Estimated by a model fitted to DFT

Crystal	Space group	System	Functional	Result
Ga2O3	-	Hf interstitial with charge +2, β-phase	estimated r2SCAN	activation energy for migration 2 eV
C	Fd-3m	Se_C–V_C complex in the +1 charge state, diamond-cubic	ML-estimated r2SCAN	migration energy 9.02 eV
In2O3	-	B_int with charge +1, bixbyite	ML-predicted r2SCAN	migration barrier 1.63 eV
CaF2	-	Si substituting F and migrating via a F vacancy in the +6 charge state, fluorite-type	ML-r2SCAN	hopping barrier for long-range diffusion 2.78 eV
ZrSiO4	I41/amd	S on O moving with a neighbouring V_O [+2], zircon-type	ML-predicted r2SCAN	migration barrier 2.45 eV
ZnS	F-43m	F_S-V_S pair with charge +1, zinc-blende	ML-estimated r2SCAN	migration barrier 2.33 eV
SiC	F-43m	+3 state of Fe on interstitial sites, 3C	ML-estimated r2SCAN	diffusion barrier 2.92 eV
CoSi2	-	vacancy-mediated Ni_Si (V_Si partner), fluorite-type	estimated r2SCAN	migration barrier 1.7 eV
Y2O3	-	+3 state of P_int, bixbyite	ML-estimated HSE06	migration enthalpy 1.84 eV
wurtzite GaN	-	Ru atom at an interstitial site in charge state 0	ML-r2SCAN	migration barrier 1.28 eV
ZrO2	-	diffusing S interstitials, q = +2, tetragonal	ML-r2SCAN	long-range migration barrier 1.3 eV
GeO2	P42/mnm	Bi_i in the +5 charge state, rutile	estimated HSE06	migration barrier 2.16 eV
polar orthorhombic HfO2	-	N interstitial with charge -3	ML-r2SCAN	migration energy 1.31 eV
GaP	-	Ta in interstitial configuration in charge state +2, zinc-blende	surrogate r2SCAN	hopping barrier for long-range diffusion 1.81 eV